# A fitted model's guesses for known or invented materials (not simulated directly)

[an ML model of a dielectric-dependent hybrid with spin–orbit coupling] SrSnO₃–LaAl₀.₇₅Sc₀.₂₅O₃ heterointerface, pseudomorphic on LaScO₃(001) (remark: this method failed a lab check): conduction-band edge of LaAl₀.₇₅Sc₀.₂₅O₃ above that of SrSnO₃ = 2.22 eV
[ML-DFT (PBEsol)] Ba₅Sr₇Ca (1 0 0) surface [C2/m, No. 12]: work function = 2.48 eV
[ML-DFT (r2SCAN)] Ca5Zr2Ga2H2C4N14 [I-4]: shear modulus G = 27.9 GPa
[ML-r2SCAN and HSE06] Mn₃CuF₆ [P2₁/c, No. 14]: high-frequency dielectric constant = 2.62
[ML-r2SCAN on a learned potential's paths] MgIn2SiN4 [P42/nnm], In migration by the interstitial mechanism, charge: 2, path: the easiest: migration barrier Em = 0.72 eV
[ML-DFT (r2SCAN)] TiRuIrAl [F4̄3m, No. 216] (remark: without LO-TO splitting): ω_max(Γ) = 318 cm-1
[ML-DFT (r2SCAN)] Ra2CuO2Cl2 [P21/c]: valence-band hole effective mass = 1.90 m₀
[ML-r2SCAN+rVV10 with HSE06 band edges] V(110) on Bi2O3(−101) (bismite structure): Schottky barrier to the conduction band = 1.06 eV
[ML-HSEsol] FrPaS₃ [I4/mcm, No. 140]: predicted Eg = 2.13 eV
[ML-DFT (r2SCAN)] Hf₃Ti₁₄SiB₁₂ [Pbcn, No. 60], neutral Ti vacancy (V_Ti), μ_Ti at the Ti-rich limit: E_form = 3.04 eV
[ML-r2SCAN+rVV10 with HSE06 band edges] ordered InSe₀.₂₅S₀.₇₅ [P6₃/mmc, No. 194], S interstitial (Sᵢ), Δμ at the growth limit of lowest defect ΔHf (remark: further charges may be stable): defect formation energy E^f for a mid-gap Fermi level = 1.32 eV
[ML-DFT (r2SCAN)] YIn5As6 [Cm]: ΔEf = -0.52 eV per atom